At the ML-HSE06 level, AgMgGe2O6 (space group C2/c, no. 15) shows an estimated band-gap energy of 2.0 eV. According to ML-HSE06+D3, LaBiTiO6 (space group P312, no. 149) has an estimated band-gap energy of 3.4 eV. At the ML-GW (G0W0@r2SCAN) level, BaYCuTeS2 (space group Cmcm, no. 63) shows an estimated band-gap energy of 1.6 eV. According to ML-HSE06, K2TlGaAt4 (space group P2/m) has an estimated band-gap energy of 2.5 eV.